A machine-learned model estimated all of the following values to approximate the stated functional; they are not calculations or measurements. Some random noise has been added.

In the case of a pair made of a P substitutional on Ge and a S substitutional on Ge (PGe–SGe) in zinc blende Si$_{0.5}$Ge$_{0.5}$ (an ordered alloy), the association energy (neutral pair from neutral constituents, positive means attraction) from surrogate hybrid DFT (HSE06) is 0.37 eV.
The surrogate hybrid DFT (HSE06) value of the pair binding energy (neutral pair from neutral constituents, positive if bound) for O(i)-Fe(i) in diamond cubic silicon (Fd-3m) is about 0.6 eV.
System: Co on Ge's site next to interstitial Co in diamond-cubic Ge (Fd-3m); functional: surrogate hybrid DFT (HSE06); Eb for neutral pair from neutral constituents (positive means attraction): about 1.4 eV.
In surrogate hybrid DFT (HSE06), the complex binding energy (positive = bound) for neutral defects associated with the In-Te pair (InGe–TeGe) in diamond-cubic Ge is 1.4 eV.
Surrogate hybrid DFT (HSE06) puts the binding energy (isolated defects minus complex) for neutral defects for a Ru interstitial adjacent to Re at the Ge position in zinc-blende SiGe (ordered alloy structure) at about 1.9 eV.
Using surrogate hybrid DFT (HSE06), we find that the association energy (isolated defects minus complex) for neutral pair from neutral constituents for interstitial Cu next to interstitial vanadium in diamond-cubic Ge (Fd-3m) is about 1.2 eV.
The predicted E_bind for neutral defects (energy released on pairing) for a pair made of Be on a lattice site and a Cr interstitial in silicon-I, using surrogate hybrid DFT (HSE06), is about 2.1 eV.
Surrogate hybrid DFT (HSE06) predicts the interstitial trapping energy (energy before capture minus energy after, neutral charge states throughout) for diamond cubic silicon containing the vanadium interstitial attached to a vacancy with two In on neighbouring lattice sites to be about 1.92 eV.
Here the vacancy-dopant cluster binding energy (amount by which the neutral cluster lies below all its isolated neutral parts) for a dopant-vacancy complex of composition CBe2V in diamond-cubic Ge is given by surrogate hybrid DFT (HSE06) as about 1.4 eV.
This section concerns the complex formed when the Zr interstitial joins a vacancy whose nearest neighbours include four Te in diamond cubic elemental silicon (No. 227), whose interstitial trapping energy (energy before capture minus energy after, neutral charge states throughout) in surrogate hybrid DFT (HSE06) is 0.11 eV.
Surrogate hybrid DFT (HSE06) puts the binding energy (positive if they attract) (between neutral defects) for Ti on Ge's site next to interstitial O in diamond-cubic Ge (Fd-3m) at 1.8 eV.
The short answer is that the surrogate hybrid DFT (HSE06) complex binding energy (positive if bound) for neutral defects for a Br–Pt defect pair (Br_{Ge}–Pt_{i}) in diamond-cubic germanium (Fd-3m) is 1.9 eV.
Property: overall binding energy; system: the Sn3AlV cluster in diamond cubic Si (Fd-3m) (remark: all defects neutral); surrogate hybrid DFT (HSE06) value: 3.73 eV.
For the association energy (neutral defects, isolated defects minus complex) for Al on Si's site next to La on Si's site in diamond cubic Si (Fd-3m), the surrogate hybrid DFT (HSE06) value is 1.5 eV.
Using surrogate hybrid DFT (HSE06), we find that the E_bind for neutral defects (isolated defects minus complex) for a substitutional C atom next to a substitutional Al atom in germanium is 0.5 eV.
